Approximate values from a learned model for known or invented materials

Mg4CdO5 [C2/m] by ML-r2SCAN -> Debye characteristic temperature 715 K
Ba2SrZn12In6Au12 [P-1] by ML-r2SCAN -> Debye characteristic temperature 183 K
BaCd2Ge2 [I4/mmm] by ML-r2SCAN -> Debye characteristic temperature 231 K
SrTaF7 [P4_2/m] by ML-r2SCAN -> Debye characteristic temperature 303 K
LiAlRh4O8 [F-43m] by ML-r2SCAN -> Debye characteristic temperature 496 K
Mg4NiAgAu [Cm] by ML-r2SCAN -> Debye characteristic temperature 275 K
Co2Ga5 [P6_3/mmc] by ML-r2SCAN -> Debye characteristic temperature 415 K
La4Sn5Si2 [P2/m] by ML-r2SCAN -> Debye characteristic temperature 252 K
Hf9Ga6AsC5 [R3m] by ML-r2SCAN -> Debye characteristic temperature 392 K
Zr2PdAl8 [P4/mmm] by ML-r2SCAN -> Debye characteristic temperature 503 K
Y4Co3Rh [P1] by ML-r2SCAN -> Debye characteristic temperature 250 K
PdCoTe4 [P2/m] by ML-r2SCAN+rVV10 -> Debye characteristic temperature 214 K
MgAu2GaO4 [P-3m1] by ML-r2SCAN+U -> Debye characteristic temperature 353 K
MnNb2Ag2Se6S4 [P-1] by ML-r2SCAN+rVV10 -> Debye characteristic temperature 204 K
AgGaAl2 [Cmcm] by ML-r2SCAN -> Debye characteristic temperature 249 K
Nb2Cr3Ni30Ru5 [C2/m] by ML-r2SCAN -> Debye characteristic temperature 492 K